Machine-learning estimates, not calculations

Calculations on ZrRh₃(111) on top of V₂AlC(0001) with ML-r²SCAN+rVV10 yield a work per unit area to separate the interface into two free surfaces of 5.78 J/m².
With ML-r²SCAN+rVV10, we obtain for NdZn(110) on top of CuInSe₂(101) (remark: this method failed a lab check: work of separation) a work per unit area to separate the interface into two free surfaces of 1.81 J/m².
Calculations on Hf₅Te₄(110) on top of ZrRu(100) with ML-r²SCAN+rVV10 yield a work per unit area to separate the interface into two free surfaces of 2.77 J/m².
Calculations on Y₂BiO₂(103) on top of Pt₂B(0001) with ML-r²SCAN+rVV10 yield a work per unit area to separate the interface into two free surfaces of 2.11 J/m².
Calculations on TiN(100) on top of Mg₂SiO₄(100) with ML-r²SCAN+rVV10 (remark: this method failed a lab check: work of separation) yield a work per unit area to separate the interface into two free surfaces of 1.17 J/m².
With ML-r²SCAN+rVV10, we obtain for Ta₂Si(101) on top of Zr₅Si₃(101̄1) a work per unit area to separate the interface into two free surfaces of 4.21 J/m².
With ML-r²SCAN+rVV10, we obtain for W₅Si₃(100) on top of Zr(101̄0) a work per unit area to separate the interface into two free surfaces of 4.15 J/m².
With ML-r²SCAN+rVV10, we obtain for ScB₂(101̄1) on top of Te₂O₅(100) (remark: this method failed a lab check: work of separation) a work per unit area to separate the interface into two free surfaces of 4.62 J/m².
With ML-r²SCAN+rVV10, we obtain for Pt₃Ge₂(001) on top of AlNbO₄(001) (remark: this method failed a lab check: work of separation) a work per unit area to separate the interface into two free surfaces of 0.43 J/m².
With ML-r²SCAN+rVV10, we obtain for RbHgF₃(110) on top of ZrCoBi(110) a work per unit area to separate the interface into two free surfaces of 2.99 J/m².
With ML-r²SCAN+rVV10, we obtain for Zr(101̄1) on top of Ge₃N₄(101̄0) (remark: this method failed a lab check: work of separation) a work per unit area to separate the interface into two free surfaces of 4.34 J/m².
Calculations on Pd₂Si(0001) on top of KBr(100) with ML-r²SCAN+rVV10 (remark: this method failed a lab check: work of separation) yield a work per unit area to separate the interface into two free surfaces of 0.48 J/m².
With ML-r²SCAN+rVV10, we obtain for Cu₂ZnSiTe₄(001) on top of CuRhO₂(011̄2) a work per unit area to separate the interface into two free surfaces of 0.87 J/m².
Calculations on NbIr(101) on top of PdF₄(110) with ML-r²SCAN+rVV10 (remark: this method failed a lab check: work of separation) yield a work per unit area to separate the interface into two free surfaces of 5.31 J/m².
Calculations on VNi₃(001) on top of LiBr(100) with ML-r²SCAN+rVV10 (remark: this method failed a lab check: work of separation) yield a work per unit area to separate the interface into two free surfaces of 0.63 J/m².
Calculations on MgSb₂O₆(100) on top of ThSe₂(100) with ML-r²SCAN+rVV10 yield a work per unit area to separate the interface into two free surfaces of 0.81 J/m².